Machine-learning estimates, not calculations

ML-predicted DFT-HSE06 run on diamond-cubic germanium (Fd-3m, #227), Ga substitutional next to the vanadium interstitial (remark: shallow levels aren't counted) finished: transition level above valence band (+1/0) = 0.56 eV
estimated HSE run on elemental silicon, complex formed by interstitial Cr and interstitial vanadium (remark: shallow levels aren't counted) finished: transition level above valence band (+1/0) = 1.06 eV